Machine-learning estimates, not calculations

HoTe(100)/Hf(0001) interface by surrogate r2SCAN+rVV10 => work of separation 2 J/m²
Pt(111) on HfO2(001) (tetragonal zirconia structure) by surrogate r2SCAN+rVV10 (remark: this method failed a lab check: a work of adhesion's change between two substrates) => work of separation 1.27 J/m²
TiSi(110) with a Mg(0001) overlayer by surrogate r2SCAN+rVV10 (remark: this method has passed no lab check, and failed one on pairs that react) => work of separation 1.55 J/m²
NaCl(100)/Pr2O2Se(01-11) interface by surrogate r2SCAN+rVV10 => work of separation 0.52 J/m²
Sb2Te(0001)/V2GaC(10-10) interface by surrogate r2SCAN+rVV10 => work of separation 0.78 J/m²
SrNbO3(101)/zinc-blende BN(100) interface by surrogate r2SCAN+rVV10 (remark: this method failed a lab check: work of separation) => work of separation 2.44 J/m²
P2/c YTaO4(010) on Fm-3m KI(110) by surrogate r2SCAN+rVV10 => work of separation 0.32 J/m²
Mo2N(001)/cubic ZrO2(111) interface by surrogate r2SCAN+rVV10 (remark: this method failed a lab check: work of separation) => work of separation 1.99 J/m²